{"compound": "CrB on InGaAs2 (110)", "method": "ML-r²SCAN with HSE06 band edges", "remark": "this method failed a lab check", "Ec − EF at the interface [eV]": -0.3}
{"compound": "NbIr3 on c-BN (001)", "method": "ML-r²SCAN with HSE06 band edges", "remark": "this method failed a lab check", "Ec − EF at the interface [eV]": 3.6}
{"compound": "CaSi on 3C-SiC (001)", "method": "ML-r²SCAN with HSE06 band edges", "remark": "this method failed a lab check", "Ec − EF at the interface [eV]": 0.4}
{"compound": "TaRh3 on CdTe (110)", "method": "ML-r²SCAN with HSE06 band edges", "remark": "this method failed a lab check", "Ec − EF at the interface [eV]": 0.1}
{"compound": "Ni3Sn4 on Cd2SeTe (001)", "method": "ML-r²SCAN with HSE06 band edges", "remark": "this method failed a lab check", "Ec − EF at the interface [eV]": 0.1}
{"compound": "AuPb2 on InGaAs2 (001)", "method": "ML-r²SCAN with HSE06 band edges", "remark": "this method failed a lab check", "Ec − EF at the interface [eV]": 0.1}
{"compound": "CaAu5 on SiGe(110)", "method": "ML-r²SCAN with HSE06 band edges", "remark": "this method failed a lab check", "Ec − EF at the interface [eV]": 0.8}
{"compound": "YSi on c-BN(001)", "method": "ML-r²SCAN with HSE06 band edges", "remark": "this method failed a lab check", "Ec − EF at the interface [eV]": 3.4}